Please note that all values here are machine-learned estimates of the indicated method's results, not actual calculations or measurements. Some random noise has been added.

We consider a single Ni interstitial at the CuSe2/Ge(111) interface (remark: an idealized interface), for which the ML-r2SCAN interface segregation energy is -0.2 eV.
The ML-r2SCAN functional places the interfacial work of separation (both surfaces relaxed, impurity retained by the one that binds it more strongly) for an overlayer of Ru(0001) on CrB-type TaB(111) with 1.1e15 atoms/cm² of S at the buried interface (remark: not checked against measurements) at 1.56 J/m2.
[ML-r2SCAN] The interfacial segregation energy for substitutional N on the Ge site at the interface of Ge(110) with an overlayer of PtIn2 (relaxed from COD 9009697) (remark: an idealized interface) is about -2.3 eV.
Note that the ML-HSE06 neutral complex binding energy for one Hf atom in an interstitial position immediately neighbouring the Si vacancy in SiGe (F-43m) is 3.28 eV.
Modelling the nearest-neighbour pair of Ru at an interstitial site and a single Ta atom replacing Ge in Ge (Fd-3m) with ML-HSE06, one finds that the neutral-pair binding energy is 1.7 eV.
As for the Te-on-Si substitution at the interface that SiGe(110) forms with Y3Si5 (AlB2 type with ordered vacancies) (remark: an idealized interface), the dopant segregation energy with ML-r2SCAN comes out at -3.5 eV.
System: the Sn(100)/SiC(11-20) (4H structure) stack with 3/4 ML of S between the layers (remark: not checked against measurements); functional: ML-r2SCAN; relaxed work of separation (impurity left on the energetically preferred surface): about 0.6 J/m2.
The ML-r2SCAN result for the dopant segregation energy (positive if the dopant prefers the semiconductor interior to every interface site) of one C atom in an interstitial position at an interface site in the HfRh/Si(001) stack (remark: an idealized interface) is about -3.35 eV.
Modelling the Pd(111)/wurtzite-type ZnO(10-10) junction incorporating 7.0e14 atoms/cm² of S (remark: this method failed a lab check: a work of adhesion's change between two substrates) with ML-r2SCAN+rVV10, one finds that the work of separation is about 0.51 J/m2.
If you need the pairwise binding energy for SiGe with the Sc_Ge substitutional defect sitting right next to one B atom in an interstitial position (remark: all defects neutral), ML-HSE06 gives about 4.3 eV.
Method: ML-r2SCAN; property: segregation energy (negative when the best interface site is more stable than a site inside the semiconductor); structure: an extra Cl atom between lattice sites at the junction of amorphous AlO1.29N0.14 and Si(001) (remark: an idealized interface; a learned potential made the glass); value: about -2.4 eV.
[ML-r2SCAN+rVV10] The work of separation after relaxation for an overlayer of Au(111) on C49-type TiSi2(001) with Cr at 0.38 monolayer coverage at the buried interface (remark: this method has passed no lab check, and failed one on pairs that react) is about 2.75 J/m2.
ML-r2SCAN+rVV10 puts the work of separation after relaxation for an interface holding H impurities at 1.0e15 cm⁻² between Al3Sc(111) and MgF2(110) (rutile structure) (remark: this method failed a lab check: a work of adhesion's change between two substrates) at 0.5 J/m².
ML-r2SCAN | the Au interstitial at the interface of Si(110) with an overlayer of YGe (remark: an idealized interface) | segregation energy | -2.6 eV
This section concerns a vacant site bordered by two Al and one Ga in substitutional positions in silicon, whose total binding energy (neutral cluster relative to all its separate neutral parts, positive if bound) in ML-HSE06 is 4.10 eV.
